ML estimates for real and hypothetical materials (not first-principles results):

compound  symmetry  functional  G-modulus [GPa]
Mg7Se3S4  P3m1  ML-r2SCAN  20.2
monoclinic Nb$_5$Co  C2/m, No. 12  ML-r2SCAN  55
tetragonal NaMgAs  P4/nmm, No. 129  ML-r2SCAN  23.2
Sc2Sn2O7  P21212  ML-r2SCAN  86
CrRuF6  R-3  ML-r²SCAN+U  39.9
ZnCoF6  P-31c  ML-r²SCAN+U+rVV10  35.2
hexagonal La$_2$ZrW  P6$_3$/mmc, No. 194  ML-r²SCAN+rVV10  18.0
tetragonal Ca$_2$PdAu$_4$  I4/mmm, No. 139  ML-r2SCAN  28.8